Estimated by a model fitted to DFT

compound & method & remark & interfacial work of separation [J/m^2] \\
\hline
CuPd(110)/WO3(001) & ML-predicted r²SCAN+rVV10 & this method failed a lab check: a work of adhesion's change between two substrates & 0.73 \\
Ba2PbO4(110) on a BeS(111)A substrate & ML-predicted r²SCAN+rVV10 & - & 1.35 \\